# Output of a DFT surrogate for materials that may not exist (not calculations)

At the ML-DFT (r2SCAN) level, a (102) slab of KNaPrTaO5 (No. 129) shows a surface energy of 0.76 J/m².
At the ML-r2SCAN+rVV10 level, a (100) slab of ordered Zr0.75Ti0.25O2 (No. 14) shows a surface energy of 1.55 J/m².
According to ML-r2SCAN+rVV10, a (01-15) slab of As3Se4 (No. 166) has a surface energy of 0.19 J/m².
At the ML-DFT (r2SCAN) level, a (221) slab of hafnium tungsten nitride HfW2N3 (No. 63) shows a surface energy of 1.96 J/m².
According to ML-DFT (r2SCAN), a (10-14) slab of yttrium manganese chromium nitride Y7MnCr9N17 (No. 166) has a surface energy of 1.63 J/m².
According to ML-DFT (r2SCAN), the (11-1) surface of Ge8Si15CS48 (P1) has a surface energy of 0.33 J/m².
According to ML-DFT (r2SCAN), a (010) slab of zirconium silver oxide Zr3AgO (No. 63) has a surface energy of 1.57 J/m².
At the ML-DFT (r2SCAN) level, the (111) surface of Li12MgZn12N4Sn16 (I-43m) shows a surface energy of 0.58 J/m².
According to ML-r2SCAN+rVV10, the (12-32) surface of Na6LiLa14As7S14 (P-3) has a surface energy of 0.78 J/m².
According to ML-DFT (r2SCAN), the (101) surface of Pu5SiB (P4/mmm) has a surface energy of 1.19 J/m².
According to ML-r2SCAN+rVV10, the (001) surface of K2ScPaSe4 (P2/m) has a surface energy of 0.51 J/m².
According to ML-DFT (r2SCAN), a (210) slab of manganese iron germanide MnFe6Ge (No. 225) has a surface energy of 2.14 J/m².
According to ML-DFT (r2SCAN), a (101) slab of bismuth zinc fluoride Bi2ZnF11 (No. 72) has a surface energy of 0.24 J/m².
According to ML-r2SCAN+rVV10, a (13-3) slab of copper mercury indium selenide CuHgInSe3 (No. 9) has a surface energy of 0.47 J/m².
According to ML-DFT (r2SCAN), the (01-18) surface of Fe2Au2Al (R-3m) has a surface energy of 1.38 J/m².
At the ML-r2SCAN+rVV10 level, a (010) slab of Mg2SiPb3Se9 (No. 2) shows a surface energy of 0.33 J/m².
According to ML-r2SCAN+rVV10, the (101) surface of NpCuSb2 (I4/mmm) has a surface energy of 1.05 J/m².
At the ML-r2SCAN+rVV10 level, a (10-17) slab of NaSeH (No. 160) shows a surface energy of 0.26 J/m².
According to ML-DFT (r2SCAN), a (10-10) slab of Be3P2O8 (No. 146) has a surface energy of 0.89 J/m².
At the ML-r2SCAN+rVV10 level, a (11-1) slab of cesium zinc gallium selenide CsZn4Ga5Se12 (No. 1) shows a surface energy of 0.55 J/m².
At the ML-DFT (r2SCAN) level, a (110) slab of dzharkenite (FeSe2) shows a surface energy of 1.16 J/m².
According to ML-DFT (r2SCAN), a (10-11) slab of cerium thorium zirconium arsenide Ce2Th3Zr5As10 (No. 166) has a surface energy of 1.25 J/m².
According to ML-r2SCAN+U, the (010) surface of BeCuAl4O8 (Cmc21) has a surface energy of 1.64 J/m².
According to ML-DFT (r2SCAN), a (010) slab of lanthanum silver gallium sulfide La2AgGaS5 (No. 36) has a surface energy of 0.52 J/m².
According to ML-DFT (r2SCAN), a (0001) slab of Zr-Ru-Sr compound Zr3Ru4Sr (No. 166) has a surface energy of 1.12 J/m².
According to ML-r2SCAN+rVV10, a (0001) slab of Li2Nb2SeS3 (No. 156) has a surface energy of 0.77 J/m².
According to ML-DFT (r2SCAN), the (100) surface of Co6AlSi (P4/mmm) has a surface energy of 2.21 J/m².
According to ML-r2SCAN+rVV10, a (0001) slab of La4P2Te (No. 166) has a surface energy of 0.82 J/m².
According to ML-DFT (r2SCAN), a (11-1) slab of potassium barium protactinium oxide K3Ba2PaO6 (No. 12) has a surface energy of 0.52 J/m².
At the ML-DFT (r2SCAN) level, a (10-11) slab of SrI2O8 (No. 148) shows a surface energy of 0.31 J/m².
At the ML-r2SCAN+rVV10 level, the (001) surface of Ba3InP3 (Cmce) shows a surface energy of 0.54 J/m².
According to ML-r2SCAN+rVV10, a (112) slab of rubidium niobium oxide Rb4NbO4 (No. 82) has a surface energy of 0.21 J/m².